Machine-learning estimates, not calculations

With ML-estimated r²SCAN+rVV10, we obtain for YbHg(110)/Nb3Al2C(110) a W_sep of 2.38 J/m^2. Calculations on Y2BiO2(001)/Ru5Si3(010) with ML-estimated r²SCAN+rVV10 yield a W_sep of 2.91 J/m^2. With ML-estimated r²SCAN+rVV10, we obtain for Ga(001)/Te(10-10) (remark: this method failed a lab check: work of separation) a W_sep of 0.47 J/m^2. With ML-estimated r²SCAN+rVV10, we obtain for ZrSe3(001)/CaHCl(001) a W_sep of 0.24 J/m^2. Calculations on Pm-3m HoHg(110) on Ia-3 In2O3(110) with ML-estimated r²SCAN+rVV10 (remark: this method failed a lab check: work of separation) yield a W_sep of 3.29 J/m^2. With ML-estimated r²SCAN+rVV10, we obtain for SrGa4(101)/cubic CuI(110) (remark: this method failed a lab check: work of separation) a W_sep of 1.1 J/m^2. Calculations on LuIr2(111)/MgMoN2(0001) with ML-estimated r²SCAN+rVV10 (remark: this method failed a lab check: work of separation) yield a W_sep of 2.52 J/m^2. With ML-estimated r²SCAN+rVV10, we obtain for Pbcn W2C(010) on P-31m CaSb2O6(11-20) (remark: this method failed a lab check: work of separation) a W_sep of 4.35 J/m^2.